# Approximate values from a learned model for possibly hypothetical materials

ZnGaRhO4 in Imma, #74, at T = 300 K | ML-r2SCAN+rVV10 | 50% quantile of the κ_L-weighted phonon frequency distribution 70.9 1/cm
Ba2SeTe in Pmn21, at 300 K | ML-r2SCAN+rVV10 | 50% quantile of the κ_L-weighted phonon frequency distribution 47.2 1/cm
GaNbO4 in I41md, #109, at T = 300 K | ML-r2SCAN+U | 50% quantile of the κ_L-weighted phonon frequency distribution 85.0 1/cm
La2MgTe2S2 in P-1, #2, at T = 300 K | ML-r2SCAN+rVV10 | 50% quantile of the κ_L-weighted phonon frequency distribution 37.3 1/cm
Ba3Sr2Ge2N6 in C2/c, #15, at T = 300 K | ML-DFT (r2SCAN) | 50% quantile of the κ_L-weighted phonon frequency distribution 41.6 1/cm
Au3Sn2Si3P6 in I-43m, #217, at T = 300 K | ML-DFT (r2SCAN) | 50% quantile of the κ_L-weighted phonon frequency distribution 53.1 1/cm
SrZn3(CO3)4 in R-3, at 300 K | ML-DFT (r2SCAN) | 50% quantile of the κ_L-weighted phonon frequency distribution 67.4 1/cm
Sr2YPaAs4 in Cmcm, #63, at T = 300 K | ML-r2SCAN+rVV10 | 50% quantile of the κ_L-weighted phonon frequency distribution 52.0 1/cm
CaO2 in C2/c, #15, at T = 300 K | ML-DFT (r2SCAN) | 50% quantile of the κ_L-weighted phonon frequency distribution 129 1/cm
CaB2S4 in Pbcn, #60, at T = 300 K | ML-DFT (r2SCAN) | 50% quantile of the κ_L-weighted phonon frequency distribution 94 1/cm
PbGeF4 in I4/mcm, #140, at T = 300 K | ML-DFT (r2SCAN) | 50% quantile of the κ_L-weighted phonon frequency distribution 37.5 1/cm
K3Sc(BO3)2 in P21/c, #14, at T = 300 K | ML-DFT (r2SCAN) | 50% quantile of the κ_L-weighted phonon frequency distribution 77.9 1/cm
SiSe in Cmc21, at 300 K | ML-r2SCAN+rVV10 | 50% quantile of the κ_L-weighted phonon frequency distribution 82.0 1/cm
Zn3LuBiO6 in R3m, #160, at T = 300 K | ML-DFT (r2SCAN) | 50% quantile of the κ_L-weighted phonon frequency distribution 49.3 1/cm
Ca2ZrSnO6 in P-1, #2, at T = 300 K | ML-DFT (r2SCAN) | 50% quantile of the κ_L-weighted phonon frequency distribution 74.4 1/cm
Cs4Er2Pb2SeO12 in P21, #4, at T = 300 K | ML-DFT (r2SCAN) | 50% quantile of the κ_L-weighted phonon frequency distribution 35.2 1/cm